Within ML-r2SCAN+rVV10, melt-quenched amorphous Ge-S-Te (33 at.% S and 24 at.% Te, balance Ge) (remark: a learned potential made the glass) is found to have a mass density (ρ) of 4.3 g cm⁻³.
Within ML-r2SCAN+rVV10, melt-quenched amorphous SiAlYON (26.8 at.% Si, 12 at.% Al, 1.2 at.% Y, 33.6 at.% O and 26.4 at.% N) (remark: a learned potential made the glass) is found to have a mass density (ρ) of 2.9 g cm⁻³.
melt-quenched amorphous lutetium hafnium aluminum tantalum oxide (Hf/(Lu+Hf+Al+Ta) = 0.31, Al/(Lu+Hf+Al+Ta) = 0.07, Ta/(Lu+Hf+Al+Ta) = 0.04) was studied in ML-r2SCAN+rVV10 (remark: a learned potential made the glass), where its mass density (ρ) equals 9.0 g cm⁻³.
melt-quenched amorphous Ge-Te-Ga-Sb (32 at.% Te, 18 at.% Ga and 17 at.% Sb, balance Ge) was studied in ML-r2SCAN+rVV10 (remark: a learned potential made the glass), where its mass density (ρ) equals 5.5 g cm⁻³.
melt-quenched amorphous BSiTiON (23.9 at.% B, 12.1 at.% Si, 5.9 at.% Ti, 30.8 at.% O and 27.3 at.% N) was studied in ML-r2SCAN+rVV10 (remark: a learned potential made the glass), where its mass density (ρ) equals 2.5 g cm⁻³.
Within ML-r2SCAN, a-Ni-Au-B (27 at.% Au and 17 at.% B, balance Ni) (remark: a learned potential made the glass) is found to have a mass density (ρ) of 12.2 g cm⁻³.
Within ML-r2SCAN+rVV10, melt-quenched amorphous zirconium zinc indium oxide (Zn/(Zr+Zn+In) = 0.35, In/(Zr+Zn+In) = 0.12) (remark: a learned potential made the glass) is found to have a mass density (ρ) of 5.7 g cm⁻³.
Within ML-r2SCAN+rVV10, melt-quenched amorphous indium zinc aluminum oxide (Zn/(In+Zn+Al) = 0.27, Al/(In+Zn+Al) = 0.09) (remark: a learned potential made the glass) is found to have a mass density (ρ) of 6.3 g cm⁻³.
Within ML-r2SCAN+rVV10, amorphous Si47Al23O18Sr12 oxynitride with 58% N (remark: a learned potential made the glass) is found to have a mass density (ρ) of 3.3 g cm⁻³.
Within ML-r2SCAN+rVV10, melt-quenched amorphous As-Te-Ge-Se (30 at.% Te, 29 at.% Ge and 5 at.% Se, balance As) (remark: a learned potential made the glass) is found to have a mass density (ρ) of 5.1 g cm⁻³.
Within ML-r2SCAN+rVV10, melt-quenched amorphous zirconium lanthanum hafnium oxide (Zr$_{0.81}$La$_{0.13}$Hf$_{0.06}$O$_{1.935}$) (remark: a learned potential made the glass) is found to have a mass density (ρ) of 5.9 g cm⁻³.
melt-quenched amorphous hafnium zirconium barium oxide (Zr/(Hf+Zr+Ba) = 0.32, Ba/(Hf+Zr+Ba) = 0.09) was studied in ML-r2SCAN+rVV10 (remark: a learned potential made the glass), where its mass density (ρ) equals 7.7 g cm⁻³.